## Ba7BeGa4Bi12 in No. 39
ML-r²SCAN+rVV10 results
enthalpy of formation: -0.7 eV atom⁻¹

## C13H11CoNO6 in No. 2
ML-hybrid DFT (HSE06) results
predicted energy gap: 3.3 eV

## NiHfF7 in No. 13
ML-DFT (r2SCAN) results
mh*: 6 m_e

## Y3C2Bi in No. 194, (0001) surface
ML-DFT (r2SCAN) results
energy of fluorine adsorption with the regularized-restored SCAN (r²SCAN) functional: -3.3 eV

## tetragonal AlInP2(001) [zincblende (100)] on orthorhombic SrCO3(101)
ML-r²SCAN+rVV10 results
remark: this method failed a lab check
ideal work of separation (W_sep): 0.6 J/m2

## GeNbO4 in No. 33
ML-DFT (r2SCAN) results
ion-clamped dielectric constant (r²SCAN): 5.5

## CdAsS2Br in No. 12
ML-hybrid DFT (HSE06) results
high-frequency dielectric constant: 6.9

## Rb2GeP2 in Ibam
ML-hybrid DFT (HSE06) results
high-frequency dielectric constant: 5.0

## K3GeBS5 in No. 2
ML-DFT (r2SCAN) results
total (electronic + ionic) dielectric constant: 7

## CsTlMo2O8 in P-3m1
ML-DFT (r2SCAN) results
electron effective mass: 5 m_e

## In4Ga2Ag3Rh3 in Fmmm, (001) surface
ML-r²SCAN+rVV10 results
work function φ: 4.3 eV

## β-Ga2O3(100)/CaGe2 interface
ML-DFT (r2SCAN) results
specific interface energy γi: -2.6 J/m2

## Ti4MnVGeN2 in P3m1
ML-DFT (r2SCAN) results
shear modulus μ: 107 GPa

## Be2SiS2Cl4 in No. 14
ML-DFT (r2SCAN) results
predicted energy gap: 4.4 eV

## Ce2IrPd3Si4 in No. 216
ML-DFT (r2SCAN) results
bulk modulus: 139 GPa

## crystalline W3Rh/a-HfSiO4 stack, with 2 O/nm² at the interface
ML-DFT (r2SCAN) results
remark: a learned potential made the glass
unrelaxed work of separation: 1.6 J/m2

## I4/mmm NbGa3(001) on Fd-3m Al(100)
ML-r²SCAN+rVV10 results
remark: this method failed a lab check
ideal work of separation (W_sep): 2.6 J/m2

## Zr6RuZn in No. 139
ML-DFT (r2SCAN) results
remark: without LO-TO splitting
maximum zone-center phonon frequency (no LO-TO splitting): 214 cm^-1

## SiGe(110)/Ir2P interface
ML-r²SCAN with HSE06 band edges results
remark: this method failed a lab check
Schottky barrier to the conduction band: 0.7 eV

## junction between GaAs0.75Sb0.25 and InAs0.25P0.75 on a (110) InP substrate
ML-HSE06+SOC results
remark: this method failed a lab check
Ev(GaAs0.75Sb0.25) - Ev(InAs0.25P0.75): 0.6 eV

## Th4FeCoC4H2 in Pmmm, C and Fe on each other's sites, charge: 0
ML-DFT (r2SCAN) results
energy required to interchange two atoms on nearby lattice sites: 2.7 eV

## monolayer WSSe (Se side down) on Cu(111)
ML-r²SCAN+rVV10 results
unrelaxed work of separation W_sep: 0.7 J/m2

## ZrTi2O6 in No. 12
ML-DFT (r2SCAN) results
ion-clamped dielectric constant (r²SCAN): 5.2

## amorphous lanthanum boron silicon oxide (La0.58B0.28Si0.14O1.57)
ML-DFT (r2SCAN) results
remark: a learned potential made the glass
low-frequency dielectric constant: 17